All results below come from a machine-learned surrogate that estimates what the named method would give; none is a calculation or measurement. Some random noise has been added.

Here the relaxed work of separation for Cu(111)/B-ended CuAl2-type Mo2B(001) with Cl at an areal density of 12.3 nm^-2 between film and substrate (remark: this method has passed no lab check, and failed one on pairs that react) is given by surrogate r2SCAN+rVV10 as 1.7 J/m².
Surrogate r2SCAN predicts the relaxed separation work for the Cu(111)/Ru-ended caesium chloride-type RuSi(111) stack with 3.9e14 atoms/cm² of Mg between the layers (remark: not checked against measurements) to be 2.49 J/m².
What does surrogate r2SCAN+rVV10 give for the interfacial work of separation of the La(111)/TaB(111) (CrB structure) interface after the addition of F at a dose of 5.9e14 cm^-2 (remark: this method has passed no lab check, and failed one on pairs that react)? 2.4 J/m².
[surrogate r2SCAN] The relaxed work of separation (cost per unit area of detaching the film, with the impurity on the more favourable face) for the Ir(001)/ZrSiO4(100) (zircon structure) interface after the addition of C at an areal density of 11.0 nm^-2 (remark: not checked against measurements) is 0.20 J/m2.
Going by surrogate r2SCAN+rVV10, the relaxed adhesion energy (work per area to split the interface, minimized over which surface keeps the impurity) for a film of RuAl(110) on Hf-ended SrHfO3(101) (orthorhombic perovskite structure) with 6.8 atoms/nm² of Cl at the interface (remark: this method failed a lab check: a work of adhesion's change between two substrates) should be 0.5 J/m².
At the surrogate r2SCAN level, the relaxed work of separation (impurity left on the energetically preferred surface) for a layer of CuPd(110) on a substrate of delafossite-type PdCoO2(01-12) with Si impurities at 1.4e15 cm⁻² sandwiched between them (remark: not checked against measurements) is 2.5 J/m2.
